Estimates, from a fitted model

Columns: ML-estimated work function [electron-volts]; ML-estimated incompressibility [gigapascals]
AsFeRb, 2.06 28.3
Na3Te11Ti3, 4.31 26.4
Ca3Se4, 4.13 45.8
Gd3NbO7, 4.64 132
O3N, 5.84 8.5
PrZrC2, 2.96 142
Li3TbTe3, 4.15 30.8
CaB5.82Ni0.18, 3.24 164
ZrS0.52Se1.48, 5.29 36.6
Bi1.8Sm0.2Se3, 5.37 44.6
Ce0.1Sr0.9B6, 2.87 162
Ti4.97La0.03Ge3, 3.89 131
Ni17Se18 (P3121), 5.26 95
Cs2Se (cesium selenide), 2.35 13.8
Ca3Pb0.4Sr0.6O, 2.94 47.0
Cu0.25Pd0.75, 5.13 177
AgY(TeSe3)2, 5.20 31.8
ReB2.95V0.05, 5.14 317
CuErHTe, 4.08 71
AsCrPt (P-62m), 4.59 137
F (fluorine), 6.54 4.01
Zr0.99Nb0.01C0.87, 3.64 213
As4Ba5S14Se, 4.70 29.3
FeO2Pd, 4.81 180
Sm0.95O0.05, 3.06 41.3
HfZn1.7Si0.3, 4.16 122
CoTa1.3Nb0.7O6, 5.28 189
Cr4Na2O13, 5.95 24.5
La0.24Ba0.76B6, 2.77 151
Sr0.43Y0.57B6, 3.23 177
C4HgMgN4Se4, 5.20 12.5
MgNi, 3.85 86